Surrogate-model predictions (not simulated directly)

spinel CdSc₂S₄, (100) surface plane
functional: ML-RPBE
RPBE adsorption energy of C: 4.36 eV

MnSn₄O₁₀ [I4₁/a], (110) surface plane
functional: an ML model of the study of adsorption in HSE06+D4 (starting from r2SCAN's structures)
energy of adsorption of H₂O from the D4-corrected HSE06 hybrid functional: -1.33 eV

Ru₅TiAl₆ [Immm], (100) surface plane
functional: ML-r²SCAN
H adsorption energy (r2SCAN): -0.74 eV

CaMg3Ge2 [Pnma], (101) surface
functional: an ML model of the study of adsorption in HSE06+D4 (starting from r2SCAN's structures)
Cl* adsorption energy ΔE_ads (hybrid DFT, HSE06+D4): -2.67 eV